Estimates, from a fitted model

# ML-estimated band gap energy [eV]; ML-estimated bulk modulus [GPa]; ML-estimated total thermal conductivity [W/(m K)]; ML-estimated electronic dielectric constant; ML-estimated Debye characteristic temperature [K]
Lu0.45Tb0.55VO4: 3.56, 130, 6.6, 4.0, 410
CuIn0.51Al0.49S2: 2.26, 80, 2.81, 5.9, 320
K6Ge2Se7: 2.44, 17, 0.92, 4.0, 180
Te6Pd3RhF12: 1.49, 31, 1.68, 4.9, 190
Dy3CuSiS7: 2.54, 78, 1.01, 6.3, 310
Sr0.3Mn0.7SiN2: 3.14, 160, 5.2, 4.9, 620
NaO5PTi: 3.49, 90, 3.23, 3.4, 590
HfS5: 1.53, 25, 5.1, 6.2, 200
DyHO2: 5.43, 110, 3.39, 3.6, 400
Dy3In9Ge2Te4Se18: 1.39, 35, 0.53, 7.7, 180
Na2YInS4: 3.18, 48, 1.94, 5.0, 310
SnZr0.17Ti0.83S3: 0.94, 32, 0.99, 11, 250
Ba3Zn2H4P2CS14: 3.52, 27, 0.94, 4.4, 240
Bi2Pb3Se6: 0.23, 48, 0.81, 23, 170
Tl2GeS3: 2.09, 21, 0.56, 6.7, 140
Ba3Zr2IrO9: 1.45, 160, 3.31, 5.1, 440
K3B6BrS10: 3.34, 22, 1.59, 3.9, 260
Eu0.83Ge0.17Se: 1.70, 48, 1.35, 7.1, 220
GdGePO: 1.19, 77, 3.10, 10, 300
In0.8Ga0.2AgS2: 2.04, 55, 0.89, 5.9, 220
In0.63Ga0.37As: 0.65, 64, 8.0, 12, 270
Zn0.7Fe0.3Se (F-43m): 2.06, 58, 3.40, 6.6, 250
Tl0.3Na0.7BiSeS: 0.79, 38, 0.54, 11, 200
Gd3ScI2O5: 4.32, 65, 1.88, 4.4, 260
CaW0.76Mo0.24O4: 4.36, 80, 2.95, 3.8, 350
Li4.6Cr0.4TeO6: 2.86, 90, 2.32, 3.3, 580
Cu2Ge5As7: 0.61, 75, 6.5, 17, 310
Se4.8C19.2H66N6O3Bi3I17: 1.69, 11, 1.13, 3.6, 160
Cs3V2SbSe11 (Cc, monoclinic): 1.18, 16, 0.473, 6.1, 140
SrTbAgSe3 (Pnma, orthorhombic): 2.09, 51, 0.98, 6.6, 220
CdCaSi2As4: 1.54, 61, 2.89, 11, 260
Ga0.7Sb1.3Se0.15: 0.71, 45, 2.46, 15, 230